Output of a DFT surrogate for real and hypothetical materials

Compound; Symmetry; Theory; low-frequency dielectric constant
Be3Ni4Si3O12S; P-43n; ML-r2SCAN+U and HSE06; 6.02
AgDyS2; R-3m; ML-r²SCAN; 15.3
CsP; P212121; ML-r2SCAN and r2SCAN+rVV10; 10.1
Cr2SnTeO8; Cmmm; ML-r2SCAN+U and HSE06; 10.9
lithium hexafluoroarsenate(V); R-3; ML-r²SCAN; 4.93
Er2Al3N5; Pmn21; ML-r²SCAN; 15.0
Ca2TiO4; I41/acd; ML-r2SCAN+U and HSE06; 48.0
Zr3HfPa4O12N4; P1; ML-HSE06; 29.2
stannite copper zinc tin sulfide; -; ML-r²SCAN; 11.9
MgGa2Cl8; Pmma; ML-r2SCAN and r2SCAN+rVV10; 4.51
rubidium monouranate; Pbam; ML-r²SCAN; 10.2
MgMoO4; P2/c; ML-r2SCANh; 14.3